# Values estimated by a neural network for real and hypothetical materials (not first-principles results)

When amorphous 55Y2O3-45Ta2O5 (mol%) is calculated with ML-r2SCAN+rVV10 (remark: a learned potential made the glass), the per-atom formation energy is -3.51 eV/atom.
We ran ML-HSE06 on a learned potential's paths on Cu_i migration in seligmannite (CuPbAsS3) (ion charge: 2, path: the easiest) and found that its migration barrier E_m is 0.31 eV.
We ran ML-r²SCAN on tetragonal barium ruthenium oxide Ba3RuO7 [#127] and found that its estimated band-gap energy is 0.00 eV.
When hexagonal Sn2Hf12LaC6S3 [#187] is calculated with ML-HSE, the estimated band-gap energy is 0.00 eV.
We ran ML-r²SCAN on orthorhombic calcium zirconium telluride CaZrTe3 [#62] and found that its ε(0) is 31.9.
When the junction between Ge and CdSe (substrate: GaP(110)) is calculated with ML-HSE06 + SOC (remark: this method failed a lab check), the CBM of CdSe relative to Ge is -0.60 eV.
When tetragonal ZnTeO2 [#115] is calculated with ML-HSE, the estimated band-gap energy is 0.77 eV.
When tetragonal copper nickel sulfide Cu3NiS4 (114) [#121] is calculated with ML-r²SCAN, the γ_surf is 0.61 J/m2.